## CaMn2(As2O7)2 (P1)
ML-r²SCAN+U results
bulk-to-shear modulus ratio: 1.99